- W$_{0.57}$Bi$_{0.36}$Te$_{0.07}$O$_{2.39}$ glass: ML-r2SCAN (remark: a learned potential made the glass) static dielectric constant 17.1
- trigonal Ra$_2$TiTa$_2$MoO$_{12}$ [P3, No. 143]: ML-HSE06 electronic permittivity 3.73
- amorphous Ag30Ge17Se42Te11: ML-r²SCAN+rVV10 (remark: a learned potential made the glass) Young's modulus 30.8 GPa
- Si$_{0.36}$Sr$_{0.34}$Mg$_{0.3}$O$_{1.36}$ glass: ML-r2SCAN (remark: a learned potential made the glass) formation energy -3.09 eV/atom
- Ba$_3$Nb$_2$O$_8$(01$\bar{1}$2) on top of RbYS$_2$(11$\bar{2}$0): ML-r²SCAN+rVV10 with HSE06 band edges valence offset (film less substrate) -2.12 eV
- crystalline WAlC2 on amorphous Al2O3 with 4.5 O/nm² between them: ML-r2SCAN (remark: a learned potential made the glass) unrelaxed work of separation 2.49 J/m²
- junction between β-(In$_x$Ga$_{1-x}$)$_2$O$_3$ (x = 0.25) and β-(Al$_x$Ga$_{1-x}$)$_2$O$_3$ (x = 0.375), ($\bar{2}$01) orientation, at the in-plane lattice constant of β-In$_{0.25}$Ga$_{1.75}$O$_3$: an ML model of a dielectric-dependent hybrid+SOC (remark: this method failed a lab check) hole barrier from the first layer into the second 0.28 eV
- Ra2NiWO6 [I4/mmm], (100) surface, from the bulk band edges: ML-r²SCAN+U ionization energy 5.10 eV
- amorphous Zr51La40Hf9 oxide: ML-r²SCAN+rVV10 (remark: a learned potential made the glass) formation energy -3.74 eV/atom
- monoclinic Y$_2$ZrO$_5$ [C2/m, No. 12]: ML-r2SCAN predicted band gap 4.16 eV
- amorphous Si87Ta11Y2 oxide: ML-r2SCAN (remark: a learned potential made the glass) formation energy -2.94 eV/atom
- NiAl(110)–single-layer SnSe$_2$ interface: ML-r²SCAN+rVV10 unrelaxed work of separation 4.49 J/m²
- TiMnCu4Al2 [P4/mmm], (112) surface: ML-r2SCAN work function 4.51 eV
- hexagonal CeIr$_3$Si$_2$ [P6/mmm, No. 191], (10$\bar{1}$0) surface plane: ML-r2SCAN adsorption energy of S by r2SCAN -2.96 eV
- cubic Cu [Fm$\bar{3}$m, No. 225], dilute Zr impurity: ML-r2SCAN heat of solution from its element 0.72 eV
- Sb(0001)/Ti-terminated Ti$_2$AlN(0001): ML-r²SCAN+rVV10 (remark: this method failed a lab check) work of separation 2.17 J/m²